README: all listed values are machine-learned estimates of what the stated method would give and should not be cited as calculations or measurements. Some random noise has been added.

Property: defect-defect binding energy; system: Br on the O sublattice and Ba substituting for Sn side by side in SnO2 (P42/mnm) (remark: all defects neutral); ML-estimated HSE06 value: 3.15 eV.
Turning to the 1NN complex of Sb occupying one Te site with substitutional Br on the Te site in CdTe (F-43m), the ML-estimated HSE06 pair stabilization energy (energy saved by combining two neutral defects into a neutral complex) amounts to 1.45 eV.
In the ML-estimated HSE06 description of Nb at an interstitial site and interstitial Fe on neighbouring sites in MgO, the neutral-pair binding energy (positive when the pair is more stable than its separate neutral parts) is 4.8 eV.
The ML-estimated HSE06 result for the association energy (energy released on pairing, with all species neutral) of the first-neighbour pair formed by Ni at a site normally held by Sr and substitutional N on the O site in SrTiO3 (I4/mcm) is about 2.4 eV.
If ML-estimated HSE06 is used for Au at a site normally held by Mo with an adsorbed Nb atom as its nearest neighbour in monolayer MoSe2, the resulting binding energy (separated minus paired, all defects neutral) is about 5.2 eV.
In ML-estimated HSE06, the binding energy (separated minus paired, all defects neutral) associated with the Ba-on-Be substitution directly beside an interstitial Fe atom in wurtzite BeO is about 0.35 eV.
Modelling one Ni atom in an interstitial position directly beside one C atom in place of a host O atom in Ga2O3 with ML-estimated HSE06, one finds that the defect binding energy (pair and separate parts all uncharged, positive means bound) is 2.27 eV.
The binding energy (separated minus paired, all defects neutral) for Ag on the Al sublattice paired with As occupying one N site at nearest-neighbour distance in wurtzite AlN, according to ML-estimated HSE06, is about 1.4 eV.
The ML-estimated HSE06 functional places the pair binding strength (energy by which the neutral pair lies below its separate neutral constituents) for the 1NN complex of a single Zn atom replacing Ti with Cl at a site normally held by O in rutile TiO2 at about 3.38 eV.
